Surrogate-model predictions

## cubic ScNi2(100)/hexagonal LiNbO2(0001)
ML-r²SCAN+rVV10 results
remark: this method failed a lab check: work of separation
work per unit area to separate the interface into two free surfaces: 1.87 J/m²

## cubic Ta(110)/cubic Mo3Ge(111)
ML-r²SCAN+rVV10 results
work per unit area to separate the interface into two free surfaces: 4.66 J/m²

## W(110) [Im-3m]/cubic CsHgF3(110)
ML-r²SCAN+rVV10 results
remark: this method failed a lab check: work of separation
work per unit area to separate the interface into two free surfaces: 2.64 J/m²

## cubic Nb3Pt(110)/cubic ZnS(100)
ML-r²SCAN+rVV10 results
remark: this method failed a lab check: work of separation
work per unit area to separate the interface into two free surfaces: 2.82 J/m²